ML-DFT (r2SCAN) gives NbO(VO4) [Pna21] a specific isochoric heat capacity c_v at T = 298 K of 0.574 J g⁻¹ K⁻¹. ML-DFT (r2SCAN) predicts that Cl3NaZn [Pnma, orthorhombic] has a specific isochoric heat capacity c_v at T = 298 K of 0.610 J g⁻¹ K⁻¹. ML-DFT (r2SCAN) predicts that O4RaW [I4_1/amd, tetragonal] has a specific isochoric heat capacity c_v at T = 298 K of 0.250 J g⁻¹ K⁻¹. ML-r2SCAN+U predicts that Ag2F7FeNi [Imma, orthorhombic] has a specific isochoric heat capacity c_v at T = 298 K of 0.524 J g⁻¹ K⁻¹. ML-DFT (r2SCAN) predicts that InO3Rb3 [C2/m, monoclinic] has a specific isochoric heat capacity c_v at T = 298 K of 0.374 J g⁻¹ K⁻¹. ML-r2SCAN+rVV10 gives Ge2I24Mn13 [P-3, trigonal] a specific isochoric heat capacity c_v at T = 298 K of 0.241 J g⁻¹ K⁻¹. ML-r2SCAN+U gives CrO6SbTi [P4_2nm, tetragonal] a specific isochoric heat capacity c_v at T = 298 K of 0.505 J g⁻¹ K⁻¹. ML-r2SCAN+rVV10 gives Ba2F6Sr [P-62m, hexagonal] a specific isochoric heat capacity c_v at T = 298 K of 0.434 J g⁻¹ K⁻¹. ML-DFT (r2SCAN) predicts that Na2Li2Tb4PbS9 [P-1] has a specific isochoric heat capacity c_v at T = 298 K of 0.349 J g⁻¹ K⁻¹. ML-r2SCAN+U predicts that TaVO4 [P21/c] has a specific isochoric heat capacity c_v at T = 298 K of 0.380 J g⁻¹ K⁻¹. ML-DFT (r2SCAN) gives Al2B6Cu4Se15Sr [P-1, triclinic] a specific isochoric heat capacity c_v at T = 298 K of 0.364 J g⁻¹ K⁻¹. ML-r2SCAN+rVV10 predicts that As4BaCa4Pd3Sb12 [Imma, orthorhombic] has a specific isochoric heat capacity c_v at T = 298 K of 0.242 J g⁻¹ K⁻¹.